* cubic Sr12Ca6Mg2InRe3 in F-43m, #216: ML-DFT-r2SCAN bulk modulus K 21.4 GPa
* orthorhombic Mg2Cu2Ga in Immm, #71: ML-DFT-r2SCAN bulk modulus K 80 GPa